Properties predicted by machine learning for known or invented materials.

Formula, Space group, System, Method, Remark, Result
Ca5SrTe6, "C2/m, monoclinic", "native Te interstitial (Te_i), Δμ at the growth limit of lowest defect ΔHf", ML-r²SCAN+rVV10 with HSE06 band edges, further charges may be stable, formation energy with Fermi level in mid gap 2.16 eV
GdMn13Ir2Pd7, Cmcm, (010) surface, ML-r2SCAN meta-GGA, -, surface energy 1.62 J/m²
"crystalline Si electrode on a-Al2O3, with 7 interfacial O atoms per nm²", -, -, ML-r2SCAN meta-GGA, a learned potential made the glass, unrelaxed work of separation 2.22 J/m²
"hexagonal NiSb(0001) on cubic Ge(100), lattice match 3", -, -, ML-r²SCAN+rVV10, this method failed a lab check, work of separation 2.68 J/m²
AgBaMg4Zn2, "R-3m, rhombohedral", -, ML-r2SCAN meta-GGA, -, shear modulus 19.2 GPa
monoclinic HfS3(001) contacted by TaN(10-10) (P-6m2), -, -, ML-r²SCAN+rVV10 with HSE06 band edges, this method failed a lab check, electron barrier 0.83 eV
Ga2O9Sc4, "P21/c, monoclinic", "native Ga interstitial (Ga_i), Δμ at the growth limit of lowest defect ΔHf", ML-r²SCAN with HSE06 band edges, further charges may be stable, formation energy with Fermi level in mid gap 1.02 eV
P63/mmc RhTe(10-10) on P63/mmc Pr(0001), -, -, ML-r²SCAN+rVV10, this method failed a lab check, work of separation 2.72 J/m²